Estimated by a model fitted to DFT

Within ML-predicted HSE06, Ba occupying one Ga site in the first coordination shell of substitutional Ti on the Zn site in InGaZnO4 [P2/m] (an ordered alloy) is found to have a binding energy of the pair in charge state +3 of -0.3 eV.
A complex of a La_Zr substitution and the Zr vacancy in Hf0.5Zr0.5O2 in hafnia's polar orthorhombic form, with Hf and Zr in alternate (001) planes was studied in estimated HSE06, where its binding energy associated with La_Zr(0) + v_Zr(0) → La_Zr–v_Zr(0) equals 1.23 eV.
Within ML-HSE06, Si on Ga's site next to interstitial N in beta-Ga2O3 [C2/m] is found to have a binding energy (positive if they attract) (between neutral defects) of 1.99 eV.
Interstitial vanadium diffusion in bixbyite Sc2O3 (+2 charge state) was studied in ML-r2SCAN, where its migration barrier equals 2.31 eV.
Within ML-predicted HSE06, Hf at a Mg site paired with a Ni atom at an interstitial site in MgO [Fm-3m] (remark: shallow levels aren't counted) is found to have a distance of the +3/+2 level below the conduction band of 3.62 eV.
The Be_Hf-Si_Hf complex in monoclinic HfO2 [P21/c] was studied in ML-predicted HSE06, where its charge-conserving binding energy for Be_Hf(+1) + Si_Hf(0) → Be_Hf–Si_Hf(+1) equals 1.32 eV.
One W atom in place of a host Zr atom directly beside Sr substituting for Zr in monoclinic ZrO2 was studied in ML-predicted HSE06 (remark: shallow levels aren't counted), where its ε(0/-1) referenced to the valence band edge equals 3.4 eV.
Within ML-HSE06, the nearest-neighbour pair of one F atom in an interstitial position and the Ca-on-Sn substitution in rutile SnO2 (remark: shallow levels aren't counted) is found to have a transition level above valence band (+1/0) of 0.37 eV.
Within ML-predicted HSE06, In occupying one Ga site and Ba at a site normally held by Ga on neighbouring sites in wurtzite GaN [P63mc] is found to have a binding energy (positive if they attract) (Ba_Ga(+1) + In_Ga(0) → Ba_Ga–In_Ga(+1)) of 0.05 eV.
Within surrogate r2SCAN, the 0 state of Mo substituting In and migrating via a In vacancy in In2O3 [Ia-3] (bixbyite) is found to have a migration energy of 3.25 eV.
Within ML-estimated HSE06, interstitial F next to interstitial N in diamond is found to have a binding energy (positive if they attract) (Fermi level at mid-gap) of 1.49 eV.
Ni on Y's site next to S on O's site in cubic Y2O3 [Ia-3] was studied in ML-predicted HSE06 (remark: shallow levels aren't counted), where its ε(-2/-3) − E_V equals 5.05 eV.